Surrogate-model predictions

Q: What does ML-r2SCAN+rVV10 give for the CsCl-type TbMg(110)/orthorhombic LaGaO₃(100) interface (remark: this method failed a lab check: work of separation)?
A: The work of separation is 2.3 J/m².

Q: What does ML-r2SCAN+rVV10 give for the tetragonal ZrS(001)/cubic Ta₃Al₂C(100) interface?
A: The work of separation is 1.9 J/m².

Q: What does ML-r2SCAN+rVV10 give for the hexagonal LiPd(101̄0)/tetragonal LaOCl(001) interface (remark: this method failed a lab check: work of separation)?
A: The work of separation is 0.7 J/m².

Task: estimate the ML-r2SCAN+rVV10 result for the cubic LuMg(110)/tetragonal SnO₂(100) interface (remark: this method failed a lab check: work of separation).
Answer: work of separation 5.3 J/m²

Q: What does ML-r2SCAN+rVV10 give for P63/mmc Ru(10-10) on Cmmm Ta5B6(010)?
A: The work of separation is 6.5 J/m².

Q: What does ML-r2SCAN+rVV10 give for the L12 VRh₃(110)/monoclinic Ni₃Sn₄(001) interface?
A: The work of separation is 3.5 J/m².

Task: estimate the ML-r2SCAN+rVV10 result for Ni(001) on B-ended W2B(001) (CuAl2 structure) (remark: this method has passed no lab check, and failed one on pairs that react).
Answer: work of separation 4.5 J/m²

Task: estimate the ML-r2SCAN+rVV10 result for R-3m HgIn(01-12) on Pm-3m VIr3(111).
Answer: work of separation 2.7 J/m²

Task: estimate the ML-r2SCAN+rVV10 result for the columbite-type CaNb₂O₆(100)/monoclinic LaTaO₄(001) interface.
Answer: work of separation 1.6 J/m²

Task: estimate the ML-r2SCAN+rVV10 result for the tetragonal WB(001)/CsCl-type HoMg(100) interface.
Answer: work of separation 3.4 J/m²

Task: estimate the ML-r2SCAN+rVV10 result for P6/mmm SrAg5(0001) on R-3m Y2C(0001).
Answer: work of separation 2.2 J/m²

Q: What does ML-r2SCAN+rVV10 give for the antifluorite Ir₂P(100)/cubic ScPdSb(100) interface (remark: this method failed a lab check: work of separation)?
A: The work of separation is 3.4 J/m².

Task: estimate the ML-r2SCAN+rVV10 result for the tetragonal FeNi(100)/cubic ZnSe(110) interface (remark: this method failed a lab check: work of separation).
Answer: work of separation 1.3 J/m²

Task: estimate the ML-r2SCAN+rVV10 result for the hexagonal Co(0001)/cubic ZnSe₂(110) interface (remark: this method failed a lab check: work of separation).
Answer: work of separation 2.1 J/m²

Q: What does ML-r2SCAN+rVV10 give for the monoclinic ZrTe₃(001)/cubic InP(110) interface (remark: this method failed a lab check: work of separation)?
A: The work of separation is 0.4 J/m².

Q: What does ML-r2SCAN+rVV10 give for the zircon-type HfSiO₄(110)/cubic CaTe(100) interface?
A: The work of separation is 0.5 J/m².